Estimates for ideal, clean interfaces

{"formula": "NiAl (110) covered by MoSi2 (110)", "xc": "ML-r²SCAN+rVV10", "ideal work of separation [J m-2]": 3.5}